Calculated results with some random noise added

A lanthanum dopant on a zirconium site adjacent to a hydrogen interstitial (La_Zr–H_i) in monoclinic zirconium dioxide (#14) was studied in approximate hybrid DFT (HSE06), where its (1+/0) defect level below the bottom of the conduction band equals 4.72 eV.
An antimony dopant on a silicon site adjacent to a germanium vacancy (Sb_Si–V_Ge) in zinc blende SiGe (chemically ordered alloy) was studied in approximate hybrid DFT (HSE06) (remark: Sb_Si–v_Ge(-1) can rearrange into a lower defect; Sb_Si–v_Ge(-2) can rearrange into a lower defect; Sb_Si–v_Ge can rearrange into a lower defect), where its (1-/2-) defect level below the bottom of the conduction band equals 0.53 eV.
Within approximate hybrid DFT (HSE06), a nitrogen dopant on an oxygen site adjacent to a titanium dopant on an indium site (N_O–Ti_In) in bixbyite indium(III) oxide is found to have a (3+/2+) defect level below the bottom of the conduction band of 2.06 eV.
Within approximate hybrid DFT (HSE06), Ca on Hf's site next to S on O's site in monoclinic HfO2 (P21/c) (remark: the host may rearrange around Ca_Hf–S_O(+6); Ca_Hf–S_O(+6) may not be converged; Ca_Hf–S_O(+4) may not be converged) is found to have a (6+/4+) defect level below the bottom of the conduction band of 5.88 eV.